{"compound": "Ca3(BH4)3(BO3)", "space_group": "Cmc21", "system": "Ca migration by the vacancy mechanism, charge: 2, path: the easiest", "method": "ML-r2SCAN on a learned potential's paths", "migration barrier [eV]": 1.38}